{"formula": "CdAl4As4Se", "sg": "#160", "xc": "ML-r2SCAN+rVV10", "effective mass of a hole (m*h) [m_0]": 0.74}
{"formula": "Cs3Cu5Se5", "sg": "#20", "case": "(101) surface", "xc": "ML-r2SCAN+rVV10", "specific surface energy [J/m^2]": 0.27}
{"formula": "Li4La3PuS8", "sg": "R-3m", "xc": "ML-r2SCAN", "ΔHf [eV atom⁻¹]": -2.05}
{"formula": "CaBe2As2", "sg": "#139", "case": "(101) surface", "xc": "ML-r2SCAN+rVV10", "specific surface energy [J/m^2]": 0.74}